Properties predicted by machine learning for real and hypothetical materials:

At the ML-r²SCAN with HSE06 band edges level, the Hf2Si/BeTe (001) contact (remark: this method failed a lab check) shows a φ_Bn of 1.65 eV.